Estimated by a model fitted to DFT

wurtzite ZnO (P63mc), nearest-neighbour pair of the Cr_i defect and Zr occupying one Zn site | surrogate HSE06 (remark: shallow levels aren't counted) | +2/+1 ionization level above the VBM: 2.44 eV
polar orthorhombic HfO2, complex of lutetium substituting for hafnium and an extra, interstitial oxygen atom | ML-HSE06 (remark: shallow levels aren't counted) | ε(+2/+1) − E_V: 0.52 eV